Br6 Li1 Tc1 Tl1 [P-31c]
functional: ML-r2SCAN+rVV10
valence-band separation Ev1 − Ev2: 0.124 eV

Ba2 S4 Si1 [P21/m]
functional: ML-DFT (r2SCAN)
valence-band separation Ev1 − Ev2: 0.037 eV

Ge3 Sb6 Sr2 [Pnma]
functional: ML-r2SCAN+rVV10
valence-band separation Ev1 − Ev2: 0.003 eV

Co2 Sn2 Ta1 V1 [Pm]
functional: ML-DFT (r2SCAN)
valence-band separation Ev1 − Ev2: 0.000 eV

F8 H1 Na3 Sn1 [C2/c]
functional: ML-DFT (r2SCAN)
valence-band separation Ev1 − Ev2: 0.002 eV

Ag1 Al2 O6 P1 [C2/c]
functional: ML-DFT (r2SCAN)
valence-band separation Ev1 − Ev2: 0.005 eV

C14H13Cl2NO2Tc [P-1]
functional: ML-r2SCAN+rVV10
valence-band separation Ev1 − Ev2: 0.014 eV

Fr3RbNa2Tl2Br12 [I-42m]
functional: ML-r2SCAN+rVV10
valence-band separation Ev1 − Ev2: 0.004 eV